Neural-network predictions for real and hypothetical materials:

Q: What does ML-r2SCAN give for largely disordered Mg$_{3}$Mo/amorphous ZrO$_{2}$ (remark: a learned potential made the glass; this method failed a lab check)?
A: The effective work function is 3.53 eV.